Estimates, from a fitted model

For each compound: ML-estimated band gap [eV]; ML-estimated melting point [kelvin]
Eu3Mo(ClO2)3 = 2.45 1500
Rb4Sc2P3S12 = 2.62 1100
Pr2MnZnO6 = 2.02 1900
CuGaP2Se6 = 1.74 860
Cs2Zn3Te4 = 2.71 1200
KHoMgTe3 = 2.15 1400
AuSeCl (Pnma, No. 62) = 1.84 600
KBe4Ga5S12 = 3.55 1300
Ba2Er4MgS12Y2 = 2.62 1900
Rb7NbP4 = 1.50 1000
Sn4P4Ru = 0.81 1100
RbPd = 1.58 810
Cu2CdSnSeO3 = 1.09 1200
SrCdSO (P63mc) = 2.85 1600
H5SnB2SClO6 = 4.03 710
BiI0.8Br0.2O = 1.72 910
Rb0.03Ag0.97AlS2 = 3.23 1300
YTi0.02V0.98Se2O8 = 2.64 1000
Sr2MgTeO6 = 4.29 2200
RbSi2F7 = 8.96 460
B2S0.21O2.79 = 5.86 820
Sb8Br2O11 = 2.86 920
EuSn2Br2O2 = 1.90 990
Cr0.3Fe0.7NbO4 = 1.88 1800
Ba3F0.0188N0.9212O0.04Bi = 0.83 1300
BiSBr0.64Cl0.36 = 1.86 800
CuSnP2S6 = 1.90 860
ZnGe0.9Si0.1N2 = 3.25 1800
In1.29Ga0.71HgSe4 = 1.65 1100
Ba2SnSe2Te2 = 1.26 1300
Zr3Sc6S4O15 = 3.30 1800
Y4GeS3.2Te0.8 = 0.78 2000